Machine-learning estimates, not calculations

According to surrogate r2SCAN+rVV10, a film of L10 NbIr (110) on cubic SrPd2 (100) has a work of separation of 3.54 J/m².
According to surrogate r2SCAN+rVV10, C2/m TiO(201) on Fm-3m Li2S(110) (remark: this method failed a lab check: work of separation) has a work of separation of 1.02 J/m².
At the surrogate r2SCAN+rVV10 level, the BaSO4 (100)/V (110) interface (remark: this method failed a lab check: a work of adhesion's change between two substrates) shows a work of separation of 0.97 J/m².
According to surrogate r2SCAN+rVV10, a film of cubic Ba2MgWO6 (100) on perovskite PrScO3 (101) has a work of separation of 2.38 J/m².
According to surrogate r2SCAN+rVV10, R-3m B13C2(01-12) on Fm-3m Al(111) has a work of separation of 2.75 J/m².
According to surrogate r2SCAN+rVV10, a film of fcc Al (110) on cubic SrMnO3 (110) (remark: this method failed a lab check: work of separation) has a work of separation of 2.9 J/m².
At the surrogate r2SCAN+rVV10 level, the TiB (101)/Ce (111) interface (remark: this method has passed no lab check, and failed one on pairs that react) shows a work of separation of 3.5 J/m².
At the surrogate r2SCAN+rVV10 level, a film of D03 Fe3Al (111) on cubic BeS (100) (remark: this method failed a lab check: work of separation) shows a work of separation of 1.91 J/m².
According to surrogate r2SCAN+rVV10, a film of monoclinic Ni3Sn4 (100) on orthorhombic LaRh (010) has a work of separation of 2.22 J/m².
At the surrogate r2SCAN+rVV10 level, a film of hexagonal Ti (0001) on cubic GaP (100) (remark: this method failed a lab check: work of separation) shows a work of separation of 3.65 J/m².
At the surrogate r2SCAN+rVV10 level, a film of C15 YRh2 (110) on tetragonal CaMoO4 (001) (remark: this method failed a lab check: work of separation) shows a work of separation of 1.51 J/m².
At the surrogate r2SCAN+rVV10 level, P63/mmc Ru(10-10) on P4mm BaTiO3(110) (remark: this method failed a lab check: work of separation) shows a work of separation of 1.67 J/m².